Calculated results with some random noise added

formula	space group	system	theory	remark	result
CdTe (cadmium telluride)	F$\bar{4}$3m	Cr$_{i}$ diffusion, zinc-blende, 1+ charge state, unpaired electrons: 5	approximate HSE	The lowest form's or the saddle's largest moves, in the smaller cell and then in HSE06, add up to over 0.8 Å, so HSE06's value is less sure	3D migration barrier 0.42 eV
monoclinic HfO2	P21/c	Lu on Hf's site next to Sc on Hf's site	approximate HSE	the host may rearrange around Lu_Hf–Sc_Hf(+2); the host may rearrange around Lu_Hf–Sc_Hf(+1)	(+/2+) CTL above the VBM -0.03 eV
ordered Hf$_{0.5}$Zr$_{0.5}$O$_{2}$	Pc	lanthanum-lanthanum pair (La$_{Hf}$–La$_{Zr}$), ordered alloy	approximate HSE	the host may rearrange around La_Hf–La_Zr(+2); the host may rearrange around La_Hf(+1); the host may rearrange around La_Zr(+1)	pair binding energy (energy cost of separating the pair) for La$_{Hf}^{+}$ + La$_{Zr}^{+}$ ⇌ (La$_{Hf}$–La$_{Zr}$)$^{2+}$ 1.24 eV
sapphire (alumina)	-	calcium-hydrogen pair (Ca$_{Al}$–H$_{i}$)	approximate HSE	-	pair binding energy (energy cost of separating the pair) for Ca$_{Al}^{-}$ + H$_{i}^{+}$ ⇌ (Ca$_{Al}$–H$_{i}$)$^{0}$ 1.33 eV
rutile titanium dioxide	-	niobium-vacancy pair (Nb$_{Ti}$–V$_{Ti}$)	approximate HSE	sensitive to the host's soft mode	pair binding energy (energy cost of separating the pair) for Nb$_{Ti}^{+}$ + V$_{Ti}^{4-}$ ⇌ (Nb$_{Ti}$–V$_{Ti}$)$^{3-}$ 0.22 eV
Ga$_{2}$O$_{3}$ (gallium oxide)	C2/m	Ge$_{i}$ diffusion, β-phase, 2+ charge state	approximate r²SCAN	-	migration barrier along [0 1 0] 0.58 eV
rutile tin dioxide	P4$_{2}$/mnm	gallium-gallium pair (Ga$_{Sn}$–Ga$_{Sn}$)	approximate HSE	-	(2-/-) CTL above the VBM 1.61 eV
α-quartz silica	P3$_{2}$21	carbon-zirconium pair (C$_{Si}$–Zr$_{Si}$)	approximate HSE	C_Si–Zr_Si(-2) has rearranged away from the named sites; the host may rearrange around C_Si–Zr_Si(-2)	(2-/-) CTL above the VBM 6.86 eV
diamond cubic silicon	-	zinc-vacancy complex (Zn$_{Si}$–V$_{Si}$)	approximate HSE	-	(-/0) CTL above the VBM -0.03 eV
AlAs (aluminum arsenide)	F$\bar{4}$3m	vacancy-mediated hafnium diffusion on the aluminum sublattice, zinc-blende, 2- charge state	approximate r²SCAN	-	3D migration barrier 1.62 eV
ZnO (zinc oxide)	P6$_{3}$mc	Ga$_{i}$ diffusion, wurtzite, 3+ charge state	approximate r²SCAN	In r2SCAN a form with the displaced host atom further from the guest, or the host further rearranged, lies up to 0.3 eV below the lowest compact form	ΔE$_{m}$ for migration in the (0 0 1) plane 1.64 eV
LaAlO3	R-3c	Sb migration by the interstitial mechanism, rhombohedral, charge +3	approximate HSE	-	3D migration barrier 2.01 eV